- junction between ZnTe and Hg0.4375Cd0.0625Mg0.5S0.4375Te0.5625, pseudomorphic on InAs(110): ML-HSE06 + SOC (remark: this method failed a lab check) electron barrier from the first layer into the second -1.07 eV
- Al0.6875Ga0.3125As0.4375Sb0.5625/In0.75Al0.25As0.75Sb0.25 on In0.75Al0.25As(001): ML-HSE06 + SOC (remark: this method failed a lab check) electron barrier from the first layer into the second -0.82 eV
- junction between InAs and AlAs0.4375Sb0.5625, pseudomorphic on GaAs(001): ML-HSE06 + SOC (remark: this method failed a lab check) electron barrier from the first layer into the second 0.68 eV
- junction between AlAs0.1875P0.3125Sb0.5 and InAs, pseudomorphic on InAs(110): ML-HSE06 + SOC (remark: this method failed a lab check) electron barrier from the first layer into the second -0.94 eV
- junction between Si0.125Ge0.875 and Si0.5625Ge0.4375, pseudomorphic on Si0.28125Ge0.59375Sn0.125(001): ML-HSE06 + SOC (remark: this method failed a lab check) electron barrier from the first layer into the second -0.40 eV
- junction between InP and In0.5625Ga0.4375P, pseudomorphic on Si0.5Ge0.5(001): ML-HSE06 + SOC (remark: this method failed a lab check) electron barrier from the first layer into the second 0.25 eV
- junction between Al0.5Ga0.5N and In0.1875Al0.125Ga0.6875N, pseudomorphic on GaN(0001): ML-HSE06 + SOC (remark: this method failed a lab check) electron barrier from the first layer into the second -0.96 eV
- junction between MgSe0.6875Te0.3125 and AlAs0.1875Sb0.8125, pseudomorphic on In0.875Al0.125As(001): ML-HSE06 + SOC (remark: this method failed a lab check) electron barrier from the first layer into the second 0.15 eV
- junction between MgS and Si0.78125Ge0.21875, pseudomorphic on In0.1875Al0.8125P(001): ML-HSE06 + SOC (remark: this method failed a lab check) electron barrier from the first layer into the second -0.63 eV
- GaAs0.0625Sb0.9375/In0.5625Al0.4375As0.375P0.625 on GaSb(001): ML-HSE06 + SOC (remark: this method failed a lab check) electron barrier from the first layer into the second -0.04 eV
- InAs0.3125P0.6875/AlP on GaP(001): ML-HSE06 + SOC (remark: this method failed a lab check) electron barrier from the first layer into the second 0.10 eV
- junction between In0.9375Al0.0625As0.875P0.125 and In0.8125Ga0.1875As0.625P0.375, pseudomorphic on GaAs(001): ML-HSE06 + SOC (remark: this method failed a lab check) electron barrier from the first layer into the second 0.09 eV
- In0.125Al0.875As0.5Sb0.5/AlP0.375Sb0.625 on GaAs(110): ML-HSE06 + SOC (remark: this method failed a lab check) electron barrier from the first layer into the second -0.07 eV
- junction between In0.4375Ga0.5625As and In0.6875Al0.125Ga0.1875As0.3125P0.6875, pseudomorphic on GaAs(001): ML-HSE06 + SOC (remark: this method failed a lab check) electron barrier from the first layer into the second 0.29 eV
- junction between Al0.0625Ga0.9375As0.8125P0.1875 and In0.3125Al0.375Ga0.3125As, pseudomorphic on GaAs(001): ML-HSE06 + SOC (remark: this method failed a lab check) electron barrier from the first layer into the second -0.07 eV
- junction between GaSb and MgS0.625Te0.375, pseudomorphic on InP(001): ML-HSE06 + SOC (remark: this method failed a lab check) electron barrier from the first layer into the second 0.24 eV